crystal; space group; system; theory; remark; result
hexagonal BN (0001)/Ba₂ZnSb₂ (010) interface; -; -; ML-r2SCAN+rVV10 with HSE06 band edges; -; ΔEv (BN relative to Ba₂ZnSb₂) -3.92 eV
Rb₂PtO₂; I4/mmm, No. 139; -; ML-r2SCAN meta-GGA; without LO-TO splitting; highest Γ-point phonon frequency 765 cm-1
triclinic HfZrO₄ (101) [baddeleyite (-101)] grown on IrO₂ (110); -; -; ML-r2SCAN+rVV10; this method failed a lab check; ideal work of separation (W_sep) 2.15 J/m^2
Rh₂(TeO₃)₃; P6₃/m, No. 176; at a temperature of 300 K; ML-r2SCAN meta-GGA; -; kL (no isotope scattering) 5.1 W/mK
Mn4Al2Cr8Ga3; Cmcm; -; ML-r2SCAN meta-GGA; without LO-TO splitting; highest Γ-point phonon frequency 313 cm-1
SrSiSb₂; I4̄2d, No. 122; -; ML-r2SCAN+rVV10; -; predicted VBM–CBM gap 0.12 eV
Y₅Ir₄Au; P4/mmm, No. 123; -; ML-r2SCAN meta-GGA; -; G 43.8 GPa
Zr₂Rh/GaAs (001) metal-semiconductor junction; -; -; ML-r2SCAN meta-GGA; -; areal energy density of the interface -0.37 J/m^2
Pt3Te26; C2/m; -; ML-r2SCAN+rVV10; -; G 16.6 GPa
Sc₄AlGaPd₄; Imm2, No. 44; -; ML-r2SCAN meta-GGA; -; predicted VBM–CBM gap 0.00 eV
Pt₂Sn₃/β-Ga₂O₃ (2̄01) metal-semiconductor junction; -; -; ML-r2SCAN meta-GGA; -; areal energy density of the interface 1.23 J/m^2
Na₂FeAtO₆; P2₁/c, No. 14; at a temperature of 300 K; ML-r2SCAN+U; -; kL (no isotope scattering) 3.5 W/mK
β-Al₀.₅In₀.₂₅Ga₁.₂₅O₃/β-(Al₀.₃₇₅Ga₀.₆₂₅)₂O₃ heterojunction on a (010) β-Al₀.₅Ga₁.₅O₃ substrate; -; -; an ML model of a dielectric-dependent hybrid + spin-orbit coupling; this method failed a lab check; ΔEc (β-Al₀.₇₅Ga₁.₂₅O₃ relative to β-Al₀.₅In₀.₂₅Ga₁.₂₅O₃) 0.60 eV
Cs₂Sn₂O₃; Pnna, No. 52; -; ML-HSE06 hybrid DFT; -; predicted VBM–CBM gap 2.84 eV
HoMg (100)/CuRhO₂ (101̄4) stack; -; -; ML-r2SCAN+rVV10 with HSE06 band edges; "this method failed a lab check; 4f levels left out"; electron injection barrier 1.01 eV
melt-quenched amorphous In₀.₄₃Al₀.₃₃Sn₀.₂₄O₁.₆₂; -; -; ML-r2SCAN+rVV10; a learned potential made the glass; formation energy -2.21 eV atom⁻¹